Estimates, from a fitted model

Table. ML-estimated lattice constant [Angstrom].
La0.91Y0.09S (No. 225): 6.35
R-3 MgMoF6: 5.248
Ag4Co9Gd (No. 140): 7.55
F7K3Ti (No. 127): 7.87
P63/mmc Bi0.7Pb0.3: 6.46
Cl6MgSn (No. 131): 6.92
Cu3Ge4O12Sr (No. 204): 7.34
AgH2N (No. 82): 7.05
HgTe4Y2 (No. 82): 9.84
CuLaSi3 (No. 139): 4.291
InTaV2 (No. 223): 4.945
R-3m Ba2Rh17: 7.32
GeIrO4 (No. 88): 5.621
Lu0.68Yb0.32VO4 (No. 141): 7.36
Fe7Si6Yb4 (No. 229): 6.51
Pm-3m KNaCd2F6: 5.061
Gd2Se4Sr (No. 220): 9.38
CaGe12Os4 (No. 204): 7.69
Ba6O17Sm2Zr4 (No. 194): 5.740
Ba2ClN (No. 166): 4.140
Ce0.27Gd0.73 (No. 166): 4.261
F-43m HfS4In: 8.43
IOs3Ti2W4 (No. 225): 7.43
Gd5Ir3 (No. 193): 8.82
PtSbSm (No. 216): 6.60
Fd-3m La2Zr0.6Ce1.4O7: 8.68
PtSb2Te4 (No. 166): 4.354
AlFH4NO4Sb (No. 198): 7.72
TiFe1.7Ni0.3Al (No. 225): 6.33
HgRb2S4Si (No. 121): 8.70
CuErMgP2 (No. 164): 4.054
P63/mmc Ca3ZrSe2O9: 7.49